IrGa2Au in R-3m by ML-r2SCAN meta-GGA → imaginary permittivity ε″ at 633 nm 19